Machine-learning estimates, not calculations

With surrogate HSE06, we obtain for Fe on Hf's site next to interstitial Na in polar orthorhombic HfO2 a binding energy (positive if they attract) (Fermi level at the conduction band's bottom) of 0.19 eV.